All results below come from a machine-learned surrogate that estimates what the named method would give; none is a calculation or measurement. Some random noise has been added.

The estimated hybrid DFT (HSE06) result for the association energy (neutral pair from neutral constituents, positive = bound) of a tantalum dopant on a gallium site paired with a selenium dopant on an arsenic site in AsGa is about 0.4 eV.
System: a complex of Cu at an interstitial site and a substitutional W impurity at the Al site in zinc-blende aluminium arsenide; functional: estimated hybrid DFT (HSE06); binding energy of the complex for neutral pair from neutral constituents (energy released on pairing): 0.8 eV.
The estimated hybrid DFT (HSE06) data give the pairing energy (energy released on pairing) for neutral defects for the fluorine–niobium complex (F_{O}–Nbᵢ) in sinoite (disilicon dinitride oxide) as 0.96 eV.
The predicted binding energy for neutral pair from neutral constituents (energy released on pairing) for Au on Hf's site next to Ca on Hf's site in HfO2 (Pca21), using estimated hybrid DFT (HSE06), is 0.49 eV.
In the case of Au at an interstitial site neighboring an O-site vacancy (Au_{i}–V_{O}) in m-hafnium(IV) oxide, the binding energy of the complex (neutral defects, energy released on pairing) from estimated hybrid DFT (HSE06) is 6.0 eV.
Turning to a defect pair of O-site C and O-site Bi in wurtzite ZnO, the estimated hybrid DFT (HSE06) pair binding energy for neutral defects (positive if bound) amounts to about 2.1 eV.
Here the binding energy (separated minus paired, all defects neutral) for a pair of adjacent defects in 1L WS₂ comprising the Ge_W substitutional defect and an extra lithium atom on the monolayer is given by estimated hybrid DFT (HSE06) as 2.0 eV.
Within estimated hybrid DFT (HSE06), the binding energy for neutral defects (positive if bound) for the tellurium–carbon complex (Te_O–C_i) in alpha-quartz SiO2 (P3221, no. 154) comes to -0.98 eV.
We report the estimated hybrid DFT (HSE06) E_bind (neutral defects, energy released on pairing) for the F_O-Bi_O associate in cubic Y₂O₃ as 2.9 eV.
The estimated hybrid DFT (HSE06) prediction for the pairing energy for neutral defects (positive means attraction) of the Y_{Ge}-Ti_{Ge} complex in quartz-type germanium dioxide is 0.5 eV.
For La on Al's site next to Ti on Al's site in theta-Al2O3 (C2/m), the binding energy (positive if they attract) (between neutral defects) expected from estimated hybrid DFT (HSE06) is 0.25 eV.
The estimated hybrid DFT (HSE06) data give the E_bind for neutral defects (energy cost of separating the pair) for Au on Ga's site next to Te on As's site in zinc-blende GaAs (F-43m) as about 1.56 eV.
Checked the estimated hybrid DFT (HSE06) E_bind for neutral defects (energy released on pairing) for Te_{C}–Cr_{Si} in 4H-silicon carbide and got about 3.9 eV.
Going by estimated hybrid DFT (HSE06), the binding energy (positive if they attract) (between neutral defects) for Bi on Zn's site next to H on O's site in wurtzite ZnO (P63mc) should be 1.4 eV.
The estimated hybrid DFT (HSE06) value of the binding energy of the complex for neutral defects (positive = bound) for a defect pair of Ga replacing N and As replacing O in Si₂N₂O (disilicon dinitride oxide) (Cmc2₁) is 1.5 eV.
For the binding energy (positive if they attract) (between neutral defects) for W on Si's site next to interstitial N in Si2N2O (Cmc21), the estimated hybrid DFT (HSE06) value is 3.57 eV.
